Machine-learning estimates, not calculations

## Ru(0001) on SnO2(101) (rutile structure)
estimated r²SCAN+rVV10 results
remark: this method failed a lab check: a work of adhesion's change between two substrates
work of separation: 2.51 J/m²

## monoclinic InGa3N4 (010) [wurtzite (11-20)]/tetragonal bismuth oxybromide (001) interface
estimated r²SCAN+rVV10 results
work of separation: 0.56 J/m²

## cubic Ni3Ge (100)/cubic carbon (110) interface
estimated r²SCAN+rVV10 results
remark: this method failed a lab check: work of separation
work of separation: 5.25 J/m²

## Pt(001) on C-ended Ti3AlC(001) (antiperovskite structure)
estimated r²SCAN+rVV10 results
remark: this method has passed no lab check, and failed one on pairs that react
work of separation: 4.78 J/m²

## interface between copper (001) and silicon nitride (10−10) (β-silicon nitride type)
estimated r²SCAN+rVV10 results
remark: this method failed its lab check
work of separation: 1.96 J/m²

## P63/mmc Ta3AlC2(0001) on Fm-3m Pd(111)
estimated r²SCAN+rVV10 results
work of separation: 5.5 J/m²

## interface between gold (001) and YB-terminated aluminium diboride-type yttrium diboride (11−21)
estimated r²SCAN+rVV10 results
remark: this method has passed no lab check, and failed one on pairs that react
work of separation: 2.71 J/m²

## R-3m KLaS2(10-14) on P63/mmc BaAgP(10-10)
estimated r²SCAN+rVV10 results
work of separation: 0.82 J/m²